Surrogate-model predictions

At the estimated r2SCAN+rVV10 level, cubic copper(100)/cubic scandium trialuminide (110) shows a work of separation of 2.8 J/m².

According to estimated r2SCAN+rVV10, cadmium(0001) bonded to N-terminated antiperovskite-structured Ti3AlN(001) (remark: this method has passed no lab check, and failed one on pairs that react) has a work of separation of 1.5 J/m².

At the estimated r2SCAN+rVV10 level, Pt(001) on PtSi(111) (MnP structure) (remark: this method has passed no lab check, and failed one on pairs that react) shows a work of separation of 3.9 J/m².

According to estimated r2SCAN+rVV10, cubic LaPd3(111)/cubic thorium monophosphide (100) has a work of separation of 1.8 J/m².